Estimated by a model fitted to DFT

W(111) [Im$\bar{3}$m] grown on BP(110) [F$\bar{4}$3m] by ML-estimated r2SCAN+rVV10 (remark: this method failed a lab check: work of separation) => work of separation 3.11 J/m²
ScSi(001) [Cmcm] grown on NbN(10$\bar{1}$1) [P$\bar{6}$m2] by ML-estimated r2SCAN+rVV10 => work of separation 2.63 J/m²
W(110) [Im$\bar{3}$m] grown on SrAl$_{4}$O$_{7}$(001) [C2/c] by ML-estimated r2SCAN+rVV10 (remark: this method failed a lab check: work of separation) => work of separation 2.34 J/m²
Ag(111) on Bi2O3(010) (bismite structure) by ML-estimated r2SCAN+rVV10 (remark: this method failed a lab check: a work of adhesion's change between two substrates) => work of separation 0.6 J/m²
I41md TaP(101) on P63/mmc Ti(10-11) by ML-estimated r2SCAN+rVV10 => work of separation 4.87 J/m²
Fd-3m LiZn(100) on P4/mmm MnPt(001) by ML-estimated r2SCAN+rVV10 => work of separation 2.73 J/m²
Im-3m Nb(111) on I4/mcm CuAl2(110) by ML-estimated r2SCAN+rVV10 => work of separation 4.35 J/m²
ZrMo$_{2}$(110) [Fd$\bar{3}$m] grown on Nb$_{3}$Te(110) [Pm$\bar{3}$n] by ML-estimated r2SCAN+rVV10 => work of separation 6.37 J/m²
Co(0001) [P6$_{3}$/mmc] grown on GdNbO$_{4}$(110) [C2/c] by ML-estimated r2SCAN+rVV10 (remark: this method failed a lab check: work of separation) => work of separation 1.03 J/m²
TbMg(111) [Pm$\bar{3}$m] grown on Co(0001) [P6$_{3}$/mmc] by ML-estimated r2SCAN+rVV10 => work of separation 3.02 J/m²
SiC(111)B [F$\bar{4}$3m] grown on PrN(100) [Fm$\bar{3}$m] by ML-estimated r2SCAN+rVV10 => work of separation 2.37 J/m²
ZnSb(010) [Pbca] grown on CaS(100) [Fm$\bar{3}$m] by ML-estimated r2SCAN+rVV10 => work of separation 0.36 J/m²